{"compound": "triclinic Hf7MgO16Sr", "space_group": "P1, #1", "method": "ML-PBE0", "remark": "without LO-TO splitting", "highest zone-center phonon frequency [cm⁻¹]": 782}
{"compound": "orthorhombic InPSiTi", "space_group": "Pmn21, #31", "method": "ML-r²SCAN+rVV10", "remark": "without LO-TO splitting", "highest zone-center phonon frequency [cm⁻¹]": 416}
{"compound": "tetragonal O6RhSc3", "space_group": "I4cm, #108", "method": "ML-r²SCAN+U", "remark": "without LO-TO splitting", "highest zone-center phonon frequency [cm⁻¹]": 679}
{"compound": "cubic Ru3Si", "space_group": "Pm-3n, #223", "method": "ML-r2SCAN meta-GGA", "remark": "without LO-TO splitting", "highest zone-center phonon frequency [cm⁻¹]": 298}
{"compound": "tetragonal C3Cu2S31", "space_group": "P41212, #92", "method": "ML-r²SCAN+rVV10", "remark": "without LO-TO splitting", "highest zone-center phonon frequency [cm⁻¹]": 854}
{"compound": "Sr2B2O5", "space_group": "P21/c", "method": "ML-r2SCAN meta-GGA", "remark": "without LO-TO splitting", "highest zone-center phonon frequency [cm⁻¹]": 1445}
{"compound": "hexagonal AlLa3Se7Zn", "space_group": "P63, #173", "method": "ML-r²SCAN+rVV10", "remark": "without LO-TO splitting", "highest zone-center phonon frequency [cm⁻¹]": 386}
{"compound": "rhombohedral Nb3O24P6W", "space_group": "R3, #146", "method": "ML-r²SCAN+U", "remark": "without LO-TO splitting", "highest zone-center phonon frequency [cm⁻¹]": 1254}
{"compound": "tetragonal Ca4Hg3Mg2N6", "space_group": "I4/mmm, #139", "method": "ML-r²SCAN+rVV10", "remark": "without LO-TO splitting", "highest zone-center phonon frequency [cm⁻¹]": 731}
{"compound": "Ca3Ga3AsSi2O14", "space_group": "P321", "method": "ML-r2SCAN meta-GGA", "remark": "without LO-TO splitting", "highest zone-center phonon frequency [cm⁻¹]": 994}
{"compound": "BaSrTa2F14", "space_group": "Pa-3", "method": "ML-r2SCAN meta-GGA", "remark": "without LO-TO splitting", "highest zone-center phonon frequency [cm⁻¹]": 649}
{"compound": "monoclinic BiInO3", "space_group": "P21/c, #14", "method": "ML-r2SCAN meta-GGA", "remark": "without LO-TO splitting", "highest zone-center phonon frequency [cm⁻¹]": 608}
{"compound": "monoclinic AlBHfO5", "space_group": "P21/c, #14", "method": "ML-r2SCAN meta-GGA", "remark": "without LO-TO splitting", "highest zone-center phonon frequency [cm⁻¹]": 1088}
{"compound": "trigonal Ni3O9PdPt2", "space_group": "P3c1, #158", "method": "ML-r²SCAN+U", "remark": "without LO-TO splitting", "highest zone-center phonon frequency [cm⁻¹]": 662}
{"compound": "orthorhombic Ba2BiMgSn", "space_group": "Cmc21, #36", "method": "ML-r²SCAN+rVV10", "remark": "without LO-TO splitting", "highest zone-center phonon frequency [cm⁻¹]": 215}
{"compound": "MnZr(AsO4)2", "space_group": "I-4m2", "method": "ML-r²SCAN+U", "remark": "without LO-TO splitting", "highest zone-center phonon frequency [cm⁻¹]": 918}
{"compound": "Ac4SiS8", "space_group": "F-43m", "method": "ML-r²SCAN+rVV10", "remark": "without LO-TO splitting", "highest zone-center phonon frequency [cm⁻¹]": 436}
{"compound": "monoclinic GaO4V", "space_group": "C2/m, #12", "method": "ML-r2SCAN meta-GGA", "remark": "without LO-TO splitting", "highest zone-center phonon frequency [cm⁻¹]": 959}
{"compound": "Ba5Al14Fe4SnO33", "space_group": "C2", "method": "ML-r²SCANh", "remark": "without LO-TO splitting", "highest zone-center phonon frequency [cm⁻¹]": 939}
{"compound": "Cs2Ba2ThIn2Te2Se6", "space_group": "R3c", "method": "ML-r²SCAN+rVV10", "remark": "without LO-TO splitting", "highest zone-center phonon frequency [cm⁻¹]": 225}
{"compound": "orthorhombic NNbO", "space_group": "Fdd2, #43", "method": "ML-r2SCAN meta-GGA", "remark": "without LO-TO splitting", "highest zone-center phonon frequency [cm⁻¹]": 837}
{"compound": "orthorhombic GeO8Sc4", "space_group": "Pnma, #62", "method": "ML-r2SCAN meta-GGA", "remark": "without LO-TO splitting", "highest zone-center phonon frequency [cm⁻¹]": 796}
{"compound": "rhombohedral Li4Mo3O16Pb2W3", "space_group": "R3m, #160", "method": "ML-r2SCAN meta-GGA", "remark": "without LO-TO splitting", "highest zone-center phonon frequency [cm⁻¹]": 835}
{"compound": "trigonal BiLa3O6", "space_group": "P3, #143", "method": "ML-r²SCANh", "remark": "without LO-TO splitting", "highest zone-center phonon frequency [cm⁻¹]": 560}